Neural-network predictions for possibly hypothetical materials:

SrCu<sub>2</sub>P<sub>4</sub> [I4/mmm] by ML-r2SCAN → energy of the lowest plasmon mode 16 eV
Ta<sub>4</sub>Mo [I4/m] by ML-r2SCAN → energy of the lowest plasmon mode 22 eV
MgTi<sub>6</sub>Cu [Fm-3m] by ML-r2SCAN → energy of the lowest plasmon mode 15 eV
LaAuRhP₂ [P4/nmm] by ML-r2SCAN → energy of the lowest plasmon mode 16 eV
YRh7 [Fm-3m] by ML-r2SCAN → energy of the lowest plasmon mode 10 eV
Mg<sub>4</sub>B<sub>7</sub>Mo<sub>2</sub>C [R-3m] by ML-r2SCAN → energy of the lowest plasmon mode 20 eV
Ba3Y3Ti6Rh2 [R-3] by ML-r2SCAN → energy of the lowest plasmon mode 10 eV
V<sub>5</sub>W<sub>2</sub>Os [I4/mmm] by ML-r2SCAN → energy of the lowest plasmon mode 12 eV
HoMg2Pd2Ge2 [R-3m] by ML-r2SCAN → energy of the lowest plasmon mode 15 eV
LaYAl<sub>8</sub>Au<sub>12</sub> [P-6m2] by ML-r2SCAN → energy of the lowest plasmon mode 12 eV
Ta<sub>2</sub>ZrZn [P4/mmm] by ML-r2SCAN → energy of the lowest plasmon mode 19 eV
YNb<sub>2</sub>ZnAg<sub>10</sub> [P4/mmm] by ML-r2SCAN → energy of the lowest plasmon mode 10 eV
ZnGa3SnGe [P-4] by ML-r2SCAN → energy of the lowest plasmon mode 14 eV
SrZr2Cu [Immm] by ML-r2SCAN → energy of the lowest plasmon mode 12 eV
Ti<sub>2</sub>Ni<sub>2</sub>Fe<sub>2</sub>GeSi [P-3m1] by ML-r2SCAN → energy of the lowest plasmon mode 19 eV
ZrCo4Be [P21] by ML-r2SCAN → energy of the lowest plasmon mode 15 eV
IrTiZn<sub>2</sub> [P4/mmm] by ML-r2SCAN → energy of the lowest plasmon mode 15 eV
HfGe<sub>2</sub> [R3m] by ML-r2SCAN → energy of the lowest plasmon mode 18 eV
DyRuSiB [P2<sub>1</sub>2<sub>1</sub>2<sub>1</sub>] by ML-r2SCAN → energy of the lowest plasmon mode 18 eV
CaLaCe<sub>2</sub>Si<sub>6</sub> [P-1] by ML-r2SCAN → energy of the lowest plasmon mode 14 eV
Pt<sub>2</sub>TiCu [Cmcm] by ML-r2SCAN → energy of the lowest plasmon mode 12 eV
LaCo<sub>5</sub> [Cm] by ML-r2SCAN → energy of the lowest plasmon mode 10 eV
Ca<sub>6</sub>Ni<sub>7</sub> [R-3m] by ML-r2SCAN → energy of the lowest plasmon mode 9 eV
YVCu<sub>9</sub>BiPd<sub>6</sub> [R3] by ML-r2SCAN → energy of the lowest plasmon mode 11 eV